Working with TlSF (No. 129)? Remember its ML-estimated c-axis lattice constant is 11.79 Å.
Na₀.₃Li₁.₇Mo₉O₁₁ (No. 148), ML-estimated c lattice parameter: 7.4 Angstrom (RT)
ML-estimated lattice parameter c [GdNi₂P₁.₈Ge₀.₂ (No. 139)] = 10.52 ångströms